In place of calculations or measurements, all entries below give a machine-learned model's estimate of what the named method would yield. Some random noise has been added.

What does ML-estimated r2SCAN give for the bulk-to-interface transfer energy (dopant energy at the best interface site minus that in the semiconductor) of one Mn atom in an interstitial position at the amorphous Si0.9Ge0.1O2/Si(001) interface (remark: an idealized interface; a learned potential made the glass)? -1.5 eV.
As for a single Be atom replacing Ge at the Ge(111) face beneath a layer of Gd5Si3 (remark: an idealized interface), the best-site segregation energy (interface minus semiconductor interior) with ML-estimated r2SCAN comes out at -0.83 eV.
With ML-estimated HSE06, the pair binding energy for the Ba_Si substitutional defect and the vanadium-on-Si substitution side by side in SiGe, ordered as zinc blende (the real alloy is random) (remark: all defects neutral) is 1.64 eV.
The table lists the ML-estimated r2SCAN+rVV10 work of separation (relaxed, with the impurity staying on whichever surface gives the lower energy) for CuAu(101) on Co2Si-type Ni2Si(210) with 4.0 atoms of H per square nanometre trapped beneath the film (remark: this method has passed no lab check, and failed one on pairs that react) as 2.47 J/m².
If ML-estimated HSE06 is used for a complex of the Fe-on-Al substitution and Br substituting for O at nearest-neighbour separation in θ-Al2O3, the resulting binding energy (separated minus paired, all defects neutral) is about 2.07 eV.
We report the ML-estimated r2SCAN energy of segregation (dopant at the optimal interface site minus dopant in the semiconductor) for CaSi on Ge(001) with substitutional P on the Ge site at the interface (remark: an idealized interface) as -1.2 eV.
Using ML-estimated HSE06, we find that the binding energy (neutral pair relative to its separate neutral parts, positive if bound) for the Zr_Si substitutional defect and a single Cr interstitial on neighbouring sites in silicon is about 0.9 eV.
The ML-estimated r2SCAN prediction for the segregation energy (final minus initial energy as the dopant leaves the semiconductor interior for the best interface site) of the TaN/Si(111) heterointerface hosting a single H interstitial (remark: an idealized interface) is about -1.6 eV.
